crystal; space group; theory; imaginary part of the dielectric constant due to interband transitions at 0.75 eV
Ga₃Ge₃Sc; R3̄; ML-DFT (r2SCAN); 36.6
NbW₄Zr; I4̄m2; ML-DFT (r2SCAN); 35.2
Mg₆Pd₂Y; P6/mmm; ML-DFT (r2SCAN); 57
AuErPt₄; F4̄3m; ML-DFT (r2SCAN); 48.6